Machine-learning estimates, not calculations

Q: What does ML-r2SCAN meta-GGA give for the W–vacancy pair moving on the N sublattice in titanium nitride (TiN)?
A: The migration barrier is 3.88 eV.

Q: What does ML-r2SCAN meta-GGA give for P migration by the interstitial mechanism in Ga2O3 (C2/m) (β-phase, charge +1)?
A: The migration barrier is 1.07 eV.

Q: What does surrogate r2SCAN meta-GGA give for Mn interstitial migration in germanium (Ge) (2+ charge state)?
A: The migration barrier is 0.48 eV.

Q: What does ML-estimated HSE06 hybrid DFT give for C interstitial migration in silica (SiO2) (P3221) (α-quartz, 4+ charge state)?
A: The migration barrier is 1.63 eV.

Task: estimate the surrogate r2SCAN meta-GGA result for Zr interstitial migration in indium phosphide (InP) (2+ charge state).
Answer: migration barrier 1.49 eV

Task: estimate the ML-HSE06 hybrid DFT result for Pt interstitial migration in aluminum nitride (AlN) (1+ charge state).
Answer: migration barrier 1.2 eV

Q: What does surrogate HSE06 hybrid DFT give for Ga migration by the interstitial mechanism in ZrSiO4 (I41/amd) (zircon-type, charge +3)?
A: The migration barrier is 0.31 eV.

Task: estimate the estimated r2SCAN meta-GGA result for S migration by the vacancy mechanism in CdTe (F-43m) (zinc-blende, on Te's site, paired with a vacancy of Te, charge 0).
Answer: migration barrier 1.59 eV

Q: What does ML-r2SCAN meta-GGA give for C interstitial migration in germania (GeO2) (P3121) (α-quartz, 4+ charge state)?
A: The migration barrier is 1.4 eV.

Q: What does estimated r2SCAN meta-GGA give for the N–vacancy pair moving on the O sublattice in hafnia (HfO2) (Pca21) (polar orthorhombic, 1+ charge state)?
A: The migration barrier is 1.23 eV.

Task: estimate the ML-predicted r2SCAN meta-GGA result for Zr migration by the interstitial mechanism in Si (Fd-3m) (diamond-cubic, charge 0).
Answer: migration barrier 2.18 eV

Task: estimate the estimated r2SCAN meta-GGA result for Ru interstitial migration in carbon (C) (Fd-3m) (diamond-cubic, 1+ charge state).
Answer: migration barrier 2.08 eV

Q: What does surrogate r2SCAN meta-GGA give for Br interstitial migration in beryllium oxide (BeO) (P63mc) (wurtzite, 1- charge state)?
A: The migration barrier is 1.88 eV.

Task: estimate the ML-predicted r2SCAN meta-GGA result for N interstitial migration in silicon carbide (SiC) (P63mc) (4H, 2- charge state).
Answer: migration barrier 2.26 eV

Task: estimate the estimated r2SCAN meta-GGA result for Te interstitial migration in silicon nitride (Si3N4) (P63/m) (β-phase, neutral charge state).
Answer: migration barrier 0.18 eV

Q: What does surrogate r2SCAN meta-GGA give for the F–vacancy pair moving on the P sublattice in gallium phosphide (GaP) (1+ charge state)?
A: The migration barrier is 2.61 eV.

Q: What does ML-predicted HSE06 hybrid DFT give for Co interstitial migration in yttrium fluoride (YF3) (Pnma) (orthorhombic, 1+ charge state)?
A: The migration barrier is 1.34 eV.

Task: estimate the ML-estimated r2SCAN meta-GGA result for Cd migration by the interstitial mechanism in BN (P63/mmc) (hexagonal, charge 0).
Answer: migration barrier 0.06 eV

Task: estimate the ML-HSE06 hybrid DFT result for Fe interstitial migration in zirconium dioxide (ZrO2) (P21/c) (monoclinic, 2+ charge state).
Answer: migration barrier 2.97 eV

Task: estimate the estimated HSE06 hybrid DFT result for Mo interstitial migration in aluminum oxide (Al2O3) (C2/m) (θ-phase, 6+ charge state).
Answer: migration barrier 2.54 eV

Q: What does ML-estimated r2SCAN meta-GGA give for Hf migration by the interstitial mechanism in LaAlO3 (R-3c) (rhombohedral, charge +4)?
A: The migration barrier is 3.28 eV.

Task: estimate the surrogate HSE06 hybrid DFT result for Mg interstitial migration in HZO (HfZrO4) (Pc) (ordered ferroelectric, neutral charge state).
Answer: migration barrier 1.7 eV

Q: What does estimated HSE06 hybrid DFT give for Ru interstitial migration in As2 Ga1 In1 (P-4m2) (ordered zinc-blende, 1+ charge state)?
A: The migration barrier is 0.6 eV.

Q: What does ML-predicted r2SCAN meta-GGA give for Cr migration by the interstitial mechanism in WSe2 (P63/mmc) (bulk 2H, charge +1)?
A: The migration barrier is 0.94 eV.